Surrogate-model predictions

ML-estimated HSE06 gives a Co_i interstitial beside Zr replacing an Al atom in alpha-Al2O3 a reaction energy gain for Zr_Al(-1) + Co_i(-1) → Zr_Al–Co_i(-2) of 1.3 eV.
estimated HSE06 predicts that Be substituting for Zr next to a Ta_Hf substitution in HfZrO4 (Pc) (an ordered alloy) (remark: shallow levels aren't counted) has a -3/-5 thermodynamic level (from VBM) of 5.36 eV.
ML-HSE06 gives Nb in place of one Hf atom beside B replacing a Hf atom in m-HfO2 (remark: shallow levels aren't counted) a -2/-3 thermodynamic level below the CBM of 0.37 eV.
ML-predicted HSE06 gives the first-neighbour pair formed by Sn occupying one Ge site and an interstitial Cu atom in alpha-quartz GeO2 (P3121) a binding energy (positive if they attract) (Sn_Ge(0) + Cu_i(-1) → Sn_Ge–Cu_i(-1)) of 1.06 eV.